Machine-learning estimates, not calculations

## Ag (111) [Fm-3m]/TiC (100) [Fm-3m] stack
ML-r²SCAN+rVV10 results
ideal work of separation: 1.64 J/m²

## CoGe2 (201) [Cmce]/Zr (0001) [P63/mmc] stack
ML-r²SCAN+rVV10 results
ideal work of separation: 4.14 J/m²

## Pd (100) [Fm-3m]/Nd2O3 (0001) [P-3m1] stack
ML-r²SCAN+rVV10 results
remark: this method failed a lab check: work of separation
ideal work of separation: 1.46 J/m²

## CoSn (10-10) [P6/mmm]/Mo (110) [Im-3m] stack
ML-r²SCAN+rVV10 results
ideal work of separation: 4.06 J/m²